| compound | space group | system | method | remark | result |
|---|---|---|---|---|---|
| amorphous Ta43Cu38Al19 oxide | - | - | ML-r²SCAN+rVV10 | a learned potential made the glass | energy of formation ΔEf -2.60 eV atom⁻¹ |
| β-Al₀.₇₅In₀.₅Ga₀.₇₅O₃/β-Ga₀.₇₅Al₁.₂₅O₃ heterojunction, strained to β-Al₀.₅Ga₁.₅O₃ (2̄01) | - | - | an ML model of a dielectric-dependent hybrid + spin-orbit coupling | this method failed a lab check | conduction band offset (second layer relative to the first layer) 0.93 eV |
| Hf3ZrO8 | P1 | Ga on Hf's site, in the growth that favours it most | ML-r²SCAN with HSE06 band edges | further charges may be stable | energy of defect formation with the Fermi level at the gap centre 0.62 eV |
| ZnZr₃ | R3̄c | (112̄6) surface | an ML model of the study of adsorption in HSE06 (starting from r²SCAN's structures) | - | E_ads(O) from HSE06 -3.35 eV |
| GaAs0.25Sb0.75/AlAs0.1875Sb0.8125 on InAs(001) | - | - | ML-HSE06 + spin-orbit coupling | this method failed a lab check | conduction band offset (second layer relative to the first layer) 0.61 eV |
| C₂TaTi | P4/mmm | C diffusion via vacancies, path: the easiest | ML-r²SCAN on a learned potential's paths | - | diffusion barrier 4.11 eV |
| film of crystalline MoNbN₂ on Al₂O₃ | - | - | ML-DFT-r2SCAN | a learned potential made the glass; this method failed a lab check | eWF 3.57 eV |
| Ca₂N/F-terminated diamond (110) | - | - | ML-r²SCAN with HSE06 band edges | this method failed a lab check | φBn 0.97 eV |
| amorphous Ti₀.₃₈Si₀.₃₂Nb₀.₃O₂.₁₅ | - | - | ML-r²SCAN+rVV10 | a learned potential made the glass | Young's modulus 76 GPa |
| CoMgNa₂O₁₀Si₂V₂ | Pbca | - | ML-r²SCAN+U | without LO-TO splitting | highest phonon wavenumber at q = 0 (without LO–TO splitting) 1015 cm-1 |
| NaSbTeS | P21/m | neutral Te vacancy, Te-rich | ML-r²SCAN+rVV10 | - | ΔEf 1.41 eV |
| ZnSe/InP on Zn0.5Mg0.5Se(001) | - | - | ML-HSE06 + spin-orbit coupling | this method failed a lab check | conduction band offset (second layer relative to the first layer) -0.31 eV |
| amorphous Nb₀.₄₃Ge₀.₁₁Te₀.₁₅Se₀.₃₁ | - | - | ML-r²SCAN+rVV10 | a learned potential made the glass | energy of formation ΔEf -0.47 eV atom⁻¹ |
| Ba₃NiO₅Sr | P4/nmm | - | ML-r²SCAN and HSE06 | - | static relative permittivity 33.0 |
| Ge₂RhSr₂ | C2/m | - | ML-DFT-r2SCAN | - | E_form -0.70 eV atom⁻¹ |
| AsCo₃ | Pm3̄m | (111) surface | ML-DFT-r2SCAN | - | work function φ 4.70 eV |